Learned estimates of DFT results for real and hypothetical materials (not first-principles results).

| Crystal | Symmetry | Functional | Remark | Estimated least direct gap [eV] |
|---|---|---|---|---|
| HgBeS2 | Pna2_1, No. 33 | ML-HSE06 | - | 2.6 |
| Ag2CdSiTe4 | I-42m, No. 121 | ML-GW (G₀W₀@HSE06) | - | 1.3 |
| MgGa2SnN4 | I-42m, No. 121 | ML-GW (G₀W₀@r2SCAN) | - | 2.6 |
| Ag2WTe4O12 | C2/c, No. 15 | ML-r2SCAN | - | 2.9 |
| Rb3AlAs2 | Ibam, No. 72 | ML-HSE06 | - | 1.1 |
| Mn3Co2Nb(PO4)6 | P1, No. 1 | ML-HSE06 | - | 2.1 |
| Ba3Sb4O | P2_1/c, No. 14 | ML-r2SCAN+rVV10 | - | 0.6 |
| Ti3(BO3)4 | R-3, No. 148 | ML-HSE06 | - | 4.0 |
| Th3N3ClF2 | R-3m | ML-r2SCAN+rVV10 | - | 2.6 |
| BrTe | R-3m, No. 166 | ML-HSE06+D3 | - | 1.6 |
| CuFeO3 | Pnma | ML-r2SCAN+U | - | 0.6 |
| HfSn2O6 | Cmm2, No. 35 | ML-HSE06 | - | 3.7 |
| Li6Mn4SeF12 | P21/c | ML-r2SCAN+U | - | 3.5 |
| ordered Cs0.5Li0.5ClO4 | R-3m, No. 166 | ML-r2SCANh | - | 7.9 |
| Li2Mg3Sn3Au4Se6S6 | Pnma | ML-r2SCAN+rVV10 | - | 1.4 |
| Li2ZnS2 | Pm, No. 6 | ML-HSE06 | - | 3.9 |
| GdBe2B4O8(BO3) | Pna21 | ML-r2SCAN | - | 4.8 |
| Sr2Ca3Si2N6 | C2/m, No. 12 | ML-r2SCAN | - | 2.6 |
| Na2WSO3 | I-42m, No. 121 | ML-HSE06+D3 | - | 5.0 |
| Na2B5C2N3 | C2, No. 5 | ML-r2SCAN | - | 1.5 |
| Ag3VSe3Te | R3m, No. 160 | ML-HSE06 | - | 1.6 |
| NiGa2HfO6 | P-3m1, No. 164 | ML-r2SCAN | - | 2.2 |
| Fe2CdO3 | Pmmn, No. 59 | ML-r2SCAN+rVV10 | - | 0.4 |
| BaZn2IrO6 | R3, No. 146 | ML-r2SCAN | - | 0.7 |
| MnSc4Se7 | Cm, No. 8 | ML-GW (G₀W₀@r2SCAN) | - | 1.6 |
| TlLiIrF6 | P-31c, No. 163 | ML-r2SCAN | - | 0.5 |
| GeOSe | P2_13, No. 198 | ML-HSE06 | - | 3.2 |
| K2NaGaH2F4 | I4/mmm, No. 139 | ML-HSE06 | - | 6.9 |
| RaHg2In6O12 | P-6, No. 174 | ML-r2SCAN | - | 1.4 |
| Fr2Ba6Sb5HO | I4/mcm, No. 140 | ML-HSE06 | - | 1.4 |
| Al3HoO6 | R-3, No. 148 | ML-r2SCAN+U | 4f levels left out | 5.7 |
| Li2Cu2ThTe4 | C2/m, No. 12 | ML-r2SCAN+rVV10 | - | 0.6 |